# Predictions of a model fitted to DFT for possibly hypothetical materials (not calculations)

ML-r2SCAN meta-GGA run on Zr5GeAs2 in I4/mcm finished: estimated band gap = 0.0 eV
ML-r2SCAN meta-GGA run on Ni2RhZn6 in P-3m1 finished: estimated band gap = 0.0 eV
ML-r2SCAN+rVV10 run on EuZnSn5Se7O4 in P21 finished: estimated band gap = 0.0 eV
ML-r2SCAN meta-GGA run on NaS2 in Cmcm finished: estimated band gap = 0.6 eV
ML-r2SCAN meta-GGA run on NiCu5In2 in P4/mmm finished: estimated band gap = 0.0 eV
ML-r2SCAN meta-GGA run on Nb8Cr2W in C2/m finished: estimated band gap = 0.0 eV
ML-r2SCAN meta-GGA run on La7VO7Se5 in Cmcm finished: estimated band gap = 0.9 eV
ML-r2SCAN meta-GGA run on Ca3CoNi3Ir7 in P-62m finished: estimated band gap = 0.0 eV